1. Ag3 At2 Au3 Li2 Te12 Zn6 (I-4), temperature: 300 K: ML-r²SCAN+rVV10 heat-carrier mean free path (median) 20 nm